# Values estimated by a neural network for materials that may not exist (not simulated directly)

Crystal, Symmetry, System, Method, Ionization energy [eV]
Sn2Cu2CoF12, P-1, "(131) surface, from the bulk band edges", ML-r²SCAN+U, 6.50
(01-11)-oriented NaCoS2 surface, P-3m1, from the bulk band edges, ML-r²SCAN, 4.54
(011)-oriented NaNb4Al3O15 surface, P1, from the bulk band edges, ML-r²SCAN, 7.46
NiPS3 (nickel thiophosphate), C2/m, "(001)-oriented surface, from the bulk band edges", ML-r²SCAN+rVV10, 6.21
Sr3Cu2Fe2O5S2, I4/mmm, "(102) surface, from the bulk band edges", ML-HSE, 4.46
(11-1)-oriented S12H6Br2Cu2FeN8 surface, C2/c, from the bulk band edges, ML-r²SCAN+rVV10, 5.50
(211)-oriented CdIn2SnSb4 surface, I-42m, from the bulk band edges, ML-r²SCAN+rVV10, 4.62
(10-10)-oriented Nb11Tc7O52 surface, P3, from the bulk band edges, ML-r²SCAN, 8.85
(010)-oriented CaYCuSe2S surface, Cmcm, from the bulk band edges, ML-HSE, 4.00
lanarkite-type Pb2O(SeO4), -, "(221)-oriented surface, from the bulk band edges", ML-r²SCAN, 6.52
Rb2SrYbAs2, Pc, "(001) surface, from the bulk band edges", ML-r²SCAN+rVV10, 1.72
(101)-oriented Sc2P3N7 surface, P-421m, from the bulk band edges, ML-r²SCAN, 6.19
(20-21)-oriented CsCoO2 surface, P63/mmc, from the bulk band edges, ML-HSE, 3.99
(10-1)-oriented SrGe(AsO4)2 surface, C2/m, from the bulk band edges, ML-HSE, 9.23
(113)-oriented SrSiO2(OH)2 surface, Fdd2, from the bulk band edges, ML-HSE, 7.66
(210)-oriented ordered Mg0.25Zn0.75O surface, P-43m, from the bulk band edges, ML-r²SCAN, 5.81
(10-2)-oriented CaBiNiO5 surface, P21/c, from the bulk band edges, ML-r²SCAN+U, 6.00
(0001)-oriented Ca2MgSeS2 surface, P3m1, from the bulk band edges, ML-r²SCAN, 5.57
(001)-oriented C8H4Br2O2 surface, C2/c, from the bulk band edges, ML-r²SCAN, 5.75
MgSe, F-43m, "(100) surface, from the bulk band edges", ML-r²SCAN, 6.45
(001)-oriented Ca3NCl3 surface, Pnma, from the bulk band edges, ML-HSE, 5.70
Zr4O7(O2), P1, "(2-11)-oriented surface, from the bulk band edges", ML-HSE, 7.26
(010)-oriented AcNpO4(OH)2 surface, P-1, from the bulk band edges, ML-HSE, 7.21
(0001)-oriented MnCrTiO7 surface, P-3, from the bulk band edges, ML-r²SCAN+U, 8.92
(001)-oriented Al2Te4O11 surface, P-1, from the bulk band edges, ML-r²SCAN, 5.58
(110)-oriented Ba2SrTe2S surface, Cmc21, from the bulk band edges, ML-HSE, 5.19
KMgIn5As4S3, R3m, "(11-20) surface, from the bulk band edges", ML-r²SCAN, 4.87
MgHgAs4, C2, "(110) surface, from the bulk band edges", ML-r²SCAN, 4.85
(40-1)-oriented CaGa4O7 surface, C2/c, from the bulk band edges, ML-r²SCAN, 7.28
(011)-oriented Y4Ga2O9 surface, P21/c, from the bulk band edges, ML-r²SCAN, 6.35
Gd2O2(SO4), C2/c, "(001) surface, from the bulk band edges", ML-r²SCAN, 6.00
Ni2UO2(VO4)2, P-1, "(010) surface, from the bulk band edges", ML-r²SCAN, 7.29